Estimated by a model fitted to DFT

compound  space group  case  functional  remark  result
monoclinic hafnia  P2_1/c  nitrogen–silicon complex (N_O–Si_O)  surrogate HSE06  shallow levels aren't counted  E(-1/+1) - E_VBM 3.52 eV
alpha-aluminum oxide  -  silicon–copper complex (Si_Al–Cu_i)  ML-HSE06  shallow levels aren't counted  E(+3/+4) - E_VBM 0.43 eV